Estimates only: a machine-learned model predicted what each named method would give, and no value below is a calculation or measurement. Some random noise has been added.

For the Cu3Au(111)/Co-ended FeSi-type CoSi(111) stack with 1.2e15 atoms/cm² of Al between the layers (remark: not checked against measurements), the surrogate r2SCAN relaxed interfacial work of separation is 2.3 J/m2.
Surrogate r2SCAN dopant segregation energy for the Be5Au/Si(110) interface with B on the Si sublattice (remark: an idealized interface): -0.80 eV.
The surrogate HSE06 interstitial-to-cluster binding energy for germanium containing the N_i defect attached to a cluster of four Be substituted next to a vacancy (remark: all defects neutral) is 4.2 eV.
In surrogate HSE06, the interstitial detachment energy (cost of moving the added interstitial far from the cluster, all species neutral) associated with the S_i defect bound to a vacancy whose nearest neighbours include three S in silicon is 2.9 eV.
For the energy of segregation (dopant at the optimal interface site minus dopant in the semiconductor) of S on the Ge sublattice in the interfacial region of Cu (fcc)/Ge(110) (remark: an idealized interface), surrogate r2SCAN yields about -2.57 eV.
For a system consisting of one Ta atom in place of a host La atom as a nearest neighbour of Sc occupying one La site in rhombohedral LaAlO3, the surrogate HSE06 neutral binding energy (referenced to the two isolated neutral defects, positive if pairing is favoured) is 0.8 eV.
The surrogate r2SCAN dopant segregation energy for interstitial W at the plane of contact between amorphous Sc0.9Hf0.1O1.55 and Si(001) (remark: an idealized interface; a learned potential made the glass) is 0.07 eV.
For Sn occupying one Si site in the interfacial region of PtSn/Si(111) (remark: an idealized interface), the interfacial dopant segregation energy expected from surrogate r2SCAN is about -0.5 eV.
In surrogate r2SCAN, the interface segregation energy (referenced to the dopant inside the semiconductor, negative if the best interface site attracts it) associated with an extra C atom between lattice sites at the plane of contact between Hf and Ge(001) (remark: an idealized interface) is about -4.2 eV.
Next is a film of Ta(110) on C54-type TiSi2(010) with B at 2.5 atoms per nm² at the interface (remark: not checked against measurements), where surrogate r2SCAN puts the relaxed work of adhesion at about 4.2 J/m2.
Question: For the Rh(111)/rutile-type IrO2(101) stack with Cl at 2/3 monolayer coverage between the layers (remark: this method has passed no lab check, and failed one on pairs that react), what is the impurity-modified work of separation in surrogate r2SCAN+rVV10? Answer: 0.7 J/m².
In surrogate HSE06, the pair binding energy associated with Co substituting for Ge immediately neighbouring the Hf interstitial in Ge (Fd-3m) (remark: all defects neutral) is 2.5 eV.
